Predictions of a model fitted to DFT for real and hypothetical materials (not calculations).

We ran ML-r²SCAN shifted to the HSE06 gap on Al4SrO7 (Pmn21) and found that its efficiency of an ideal solar cell 0.5 μm thick by direct absorption is 0.1 %.

We ran ML-r²SCAN+rVV10 on Mg4CdAu4Mn2O8(PO4)4 (C2/m) and found that its density is 5.78 g/cm³.

When a cubic Li2S (111)/cubic Ge (111) stack is calculated with ML-r²SCAN+rVV10 with HSE06 band edges, the conduction offset (film less substrate) is 1.68 eV.

We ran ML-r²SCAN on Ni6Mg5As (Cmmm) and found that its predicted band gap with spin-orbit coupling is 0.00 eV.

We ran ML-r²SCAN on Ca5CoIn2 (Pbam) and found that its log moment slope with log volume is 0.65.

When Zn6Be2TeSe4S3 (P2) (at a temperature of 300 K) is calculated with ML-r²SCAN+rVV10, the lattice thermal conductivity is 11.3 W/(m K).

When Sc2Zr2GeSi2Se (Cmcm) is calculated with ML-r²SCAN, the volume is 18.9 Å³/atom.

We ran ML-r²SCAN+rVV10 on PuNpTl2P4 (P2/m) and found that its predicted band gap with spin-orbit coupling is 0.01 eV.